Rough figures, taken from calculations and perturbed at random

cubic Y2O3 in Ia-3, hafnium on the yttrium site paired with substitutional hafnium on the yttrium sublattice by approximate HSE06 → +2/+1 charge-state transition energy above the VBM 5.41 eV
corundum (Al2O3), Hf-on-Al substitution next to the O monovacancy by approximate HSE06 → energy of the -1/-2 transition above the valence band top 7.09 eV
4H-SiC in P63mc, B on Si's site next to Sc on Si's site by approximate HSE06 (remark: at or just beyond a band edge in HSE06) → E(+1/0) − E_VBM 0.37 eV
zinc-blende InP, empty P lattice site with Zn on the In sublattice as its nearest neighbour by approximate HSE06 → thermodynamic charge transition level (+2/0) from the valence band 0.48 eV
zircon-type HfSiO4, La_Hf substitution paired with substitutional phosphorus on the silicon sublattice by approximate HSE06 (remark: La_Hf–P_Si(-4) has rearranged away from the named sites; some electrons of La_Hf–P_Si(-4) may be the host's own; La_Hf–P_Si(-4) may not be converged) → transition level for -2/-4 relative to the VBM 6.49 eV
monoclinic HfO2, nearest-neighbor pair of a Li_i interstitial and La at a Hf site by approximate HSE06 → (+1/0) level measured from the valence band maximum 0.48 eV
zinc-blende GaP in F-43m, Mg on Ga's site next to a vacancy of P by approximate HSE06 → -2/-3 thermodynamic level (from VBM) 2.21 eV
monoclinic ZrO2, 1NN complex of the Sr_Zr substitutional defect with a vacant O site by approximate HSE06 → ε(0/-1) above the valence band maximum 3.67 eV
cubic BAs, As replacing a B atom by approximate HSE06 → +1/0 ionization level above the VBM 2.03 eV
beta-Si3N4, C on N's site next to Si on N's site by approximate HSE06 → 0/-2 thermodynamic level (from VBM) 4.41 eV
silicon, complex of a N_Si substitution and a Ni interstitial by approximate HSE06 (remark: the host may rearrange around N_Si–Ni_i(0); the host may rearrange around N_Si–Ni_i(-1)) → position of the 0/-1 level above the VBM 0.89 eV
zircon (ZrSiO4), vacant O site next to a V_O vacancy by approximate HSE06 → -2/-3 level relative to the VBM 6.25 eV
wurtzite AlN, Hf on Al's site next to a vacancy of N by approximate HSE06 (remark: Hf_Al–v_N(+4) may not be converged; at or just beyond a band edge in HSE06) → +4/+3 level, VBM-referenced -0.03 eV
HfZrO4 in Pc, vacancy of Zr next to interstitial H, an ordered alloy by approximate HSE06 (remark: v_Zr–H_i(-5) may not be converged) → position of the -3/-5 level above the VBM 4.56 eV
bulk 2H-MoS2, complex of the Nb_Mo substitutional defect and C on the S sublattice at nearest-neighbour separation by approximate HSE06 → transition level above valence band (-1/-2) 0.96 eV
alpha-quartz SiO2 in P3221, 1NN complex of the N-on-O substitution with C on the O sublattice by approximate HSE06 → E(+1/0) − E_VBM 4.24 eV
InGaZnO4 in P2/m, N on O's site next to Sn on Ga's site, an ordered alloy by approximate HSE06 (remark: the host may rearrange around N_O–Sn_Ga(+3)) → ε(+3/+1) referenced to the valence band edge 0.73 eV
wurtzite GaN, nearest-neighbor pair of Sc replacing a Ga atom and Fe in place of one Ga atom by approximate HSE06 → ε(+1/0) referenced to the valence band edge -0.37 eV
rutile SnO2 in P42/mnm, nitrogen at an oxygen site paired with a missing oxygen atom by approximate HSE06 → transition level above valence band (+2/+1) 1.24 eV